Estimates, from a fitted model

Columns: ML-estimated Debye temperature [K]; ML-estimated volume per atom [Å³ per atom]; ML-estimated heat conductivity [W/(cm K)]; ML-estimated bulk modulus B [GPa]; ML-estimated formation enthalpy [eV/atom]
ScInRu₂: 340 16.4 0.490 165 -0.40
KB₅.₃₂₉₈Ga₀.₃₄₀₂: 800 11.1 0.231 117 -0.16
La₀.₁₄Co₃.₇₆Fe₀.₂₄Sb₁₁.₆₈: 300 23 0.056 96 -0.17
Au₅Ti₄V: 270 16.5 0.092 161 -0.38
Zr₅Al₃: 350 20 0.078 102 -0.47
Nb₀.₇₆Ti₀.₂₄: 260 17.8 0.189 151 -0.06
Li₂Ca₃PdCr₃Ir₃: 260 18.0 0.135 97 -0.26
YSnZn: 310 23 0.086 66 -0.64